Formula	Space group	Case	Theory	Remark	Result
Ba3GeS	#62	(301)-oriented surface	ML-DFT (r2SCAN)	-	ionization potential (IP) 1.98 eV
Ba3In2O6	#139	Ag_{In} defect	ML-hybrid DFT (HSE06)	further charges may be stable	transition level ε(+1/0) measured from the VBM 0.21 eV
Al2TiTe5	#2	(100)-oriented surface	ML-DFT (r2SCAN)	-	γ_surf 0.09 J/m²
C12I4Cl4S4	P21/c	-	ML-r²SCAN+rVV10	-	electron effective mass 2.8 m_0
Tb2V2Ga3RhW3	#10	-	ML-DFT (r2SCAN)	-	formation energy per atom -0.34 eV per atom
Zn2GeSiAs4	#82	-	ML-r²SCAN+rVV10	-	bulk modulus B 76 GPa
CdS2	#205	O_{S} defect, in the growth that favours it most	ML-r²SCAN with HSE06 band edges	further charges may be stable	formation energy ΔEf with the Fermi level at the center of the bandgap 1.19 eV
CuCo4GaSe8	#216	Fe_{Co} defect, in the growth that favours it most	ML-r²SCAN+rVV10 with HSE06 band edges	further charges may be stable	formation energy ΔEf with the Fermi level at the center of the bandgap 0.40 eV
Ba3SrAg	#8	paired Ba-on-Ag and Ag-on-Ba antisites, charge: 0	ML-DFT (r2SCAN)	-	formation energy of a close antisite pair 1.12 eV
Cs2CdTe2	#72	(010)-oriented surface	ML-DFT (r2SCAN)	-	ionization potential (IP) 3.73 eV
CoSrZrSnO6	#129	-	ML-r²SCAN+rVV10	-	estimated bandgap energy 1.49 eV
PbRu7O16	#1	-	ML-DFT (r2SCAN)	-	formation energy per atom -1.13 eV per atom